Machine-learning estimates for known or invented materials:

Calculations on the a-Y0.8Zr0.2O1.37N0.15–4H-SiC interface with ML-r²SCAN with hybrid band edges (remark: a learned potential made the glass; this method failed a lab check) yield an electron barrier of 0.0 eV.
With ML-r²SCAN+rVV10, we obtain for bilayer PbSb2S4 (remark: this method failed a lab check) a work of separation of 0.29 J/m².
Calculations on melt-quenched amorphous Al13.7Ta12.7Si5.7Ti1.3O66.5 with ML-r²SCAN (remark: a learned potential made the glass) yield an estimated gap with tail states of 3.6 eV.
With ML-r²SCAN+rVV10, we obtain for cubic ZrW2(111) deposited on orthorhombic LaOS(201) (remark: this method failed a lab check) a work of separation of 3.2 J/m².
Calculations on a (100)-oriented surface of orthorhombic Mo2SnO5 in Pmmm, orthorhombic with ML-r²SCAN+rVV10 yield a work function of 4.7 eV.
With ML-r²SCAN, we obtain for melt-quenched amorphous Si25.4Zn7.1Zr3.2O64.3 (remark: a learned potential made the glass) a static dielectric constant of 5.8.
Calculations on a (110)-oriented surface of orthorhombic RhAlBeSe4 in Imma, orthorhombic with ML-r²SCAN yield an ionization energy of 5.6 eV.
With ML-r²SCAN+rVV10, we obtain for Ta(110) on GaN(10−10) (wurtzite structure) (remark: this method failed a lab check) a work of separation of 3.4 J/m².
With ML-r²SCAN, we obtain for triclinic Bi2Ba3O6 in P-1, triclinic a hole mass of 7 m_e.
Calculations on the Ge_Sn–Sn_Ge double antisite in trigonal GeSnTe3 in P-31m, trigonal (charge: 0) with ML-r²SCAN+rVV10 yield an energy to exchange two nearby atoms of 0.6 eV.
With ML-r²SCAN+rVV10 with HSE06 band edges, we obtain for Li_Hg in tetragonal Zn2HgMgSe4 in I-42m, tetragonal (remark: further charges may be stable) a transition level above valence band (0/-1) of 0.2 eV.
With ML-r²SCAN, we obtain for a dilute solid solution of palladium in bcc vanadium metal a heat of solution from its element of -1.0 eV.
With ML-HSE, we obtain for orthorhombic MnRbCsF5 in Pmmm, orthorhombic an estimated band gap of 4.0 eV.
Calculations on the cubic Rh(111)/tetragonal BaO2(001) interface with ML-r²SCAN+rVV10 with HSE06 band edges (remark: this method failed a lab check) yield an electron barrier of 2.7 eV.
Calculations on melt-quenched amorphous Ta13.6Hf10.4Al8.4O67.5 with ML-r²SCAN+rVV10 (remark: a learned potential made the glass) yield a formation energy of -3.3 eV/atom.
Calculations on a LaInO3/AgSb0.5Ta0.5O3 heterostructure, strained to KNbO3 (001) with an ML model of a dielectric-dependent hybrid with spin–orbit coupling (remark: this method failed a lab check) yield a hole barrier from the first layer into the second of -0.1 eV.
Calculations on tetragonal Pt2Rh5V in I4/mmm, tetragonal with ML-r²SCAN yield a shear modulus of 143 GPa.
Calculations on interstitial Ta in LaTa3S9 in C2/m (in the growth that favours it most) with ML-r²SCAN with HSE06 band edges (remark: further charges may be stable) yield a formation energy with Fermi level in mid gap of -0.8 eV.
With ML-r²SCAN+rVV10, we obtain for hexagonal BN(0001) deposited on tetragonal Na4OI2(001) (remark: this method failed a lab check) a work of separation of 0.2 J/m².
With ML-r²SCAN, we obtain for melt-quenched amorphous Sr32.2Si11.9O55.9 (remark: a learned potential made the glass) a formation energy of -3.1 eV/atom.
With ML-HSE06 with spin–orbit coupling, we obtain for an AlSb0.6875P0.3125/Ge0.40625Si0.59375 heterostructure, strained to Si0.5Ge0.5 (001) (remark: this method failed a lab check) a hole barrier from the first layer into the second of 0.3 eV.
With ML-r²SCAN, we obtain for the Pd_Sr–Sr_Pd double antisite in orthorhombic PdSr3 in Pnma, orthorhombic (charge: 0) an energy to exchange two nearby atoms of 3.0 eV.
With ML-r²SCAN, we obtain for a (11-20)-oriented surface of rhombohedral GaSi3C3N in R3m, rhombohedral (from the bulk band edges) an ionization energy of 5.8 eV.
With ML-HSE, we obtain for monoclinic NiSr3O4 in C2/m, monoclinic an estimated band gap of 3.6 eV.
Calculations on KLiGeO3 in Cmcm with ML-r²SCAN yield a mean electron effective mass of 0.5 m_e.
Calculations on triclinic Tl4Y4O11 in P1, triclinic with ML-r²SCAN yield an electronic permittivity by r2SCAN of 5.3.
Calculations on amorphous Si55Ti24Al21 oxide with ML-r²SCAN (remark: a learned potential made the glass) yield an estimated gap with tail states of 3.1 eV.
Calculations on monoclinic Si11H22C16O3 in P21, monoclinic with ML-r²SCAN+rVV10 yield a mean electron effective mass of 2.6 m_e.
With ML-r²SCAN, we obtain for tetragonal Ir2NiGe6 in P4/mbm, tetragonal a formation energy of -0.2 eV/atom.
Calculations on orthorhombic Zn2Ga5B10Pt3 in Cmce, orthorhombic with ML-r²SCAN yield a bulk modulus of 168 GPa.
Calculations on the Pt5Ga3/c-BN(110) interface with ML-r²SCAN yield an interface energy of 3.6 J/m².
Calculations on MgZnIn8P8Se2 in P-1 with ML-r²SCAN yield an electronic permittivity by r2SCAN of 9.